# Machine-learning estimates for real and hypothetical materials (not calculations)

Compound & Symmetry & Method & Fermi-level density of states [per eV per atom] \\
\hline
TiNi4Ga5 & Pmmm & ML-r2SCAN & 0.47 \\